Estimated by a model fitted to DFT

At the ML-estimated HSE06 level, a carbon dopant on an oxygen site neighboring a boron dopant on a tin site in tetragonal rutile SnO2 shows a pairing energy (B_{Sn}[-] + C_{O}[6+] -> (B_{Sn}–C_{O})[5+], isolated defects minus complex) of 4.86 eV.

According to ML-HSE06, a vanadium dopant on a silicon site neighboring a sulfur dopant on a silicon site in 4H-SiC (P63mc, #186) has a pairing energy (n-type limit, EF = Ec, isolated defects minus complex) of 0.56 eV.